Machine-learning estimates, not calculations

Within ML-estimated HSE06, Y migration by the vacancy mechanism in BN (F-43m) (zinc-blende, on B's site, paired with a vacancy of B, charge -3) is found to have a migration barrier of 3.66 eV.

A Be dopant on an Al site next to an interstitial Ni atom (Be_Al–Ni_i) in alpha-Al2O3 was studied in ML-HSE06, where its binding energy Eb ((Be_Al-Ni_i)•• formed from Be_Al× + Ni_i••, energy released on pairing) equals 1.91 eV.

I on O's site next to S on O's site in α-quartz SiO2 (P3221) was studied in surrogate HSE06, where its binding energy Eb ((I_O-S_O)× formed from I_O× + S_O×, energy released on pairing) equals 0.46 eV.

Within estimated HSE06, diffusion of Se-site Te via Se vacancies in ZnSe (neutral charge state) is found to have a migration barrier of 2.46 eV.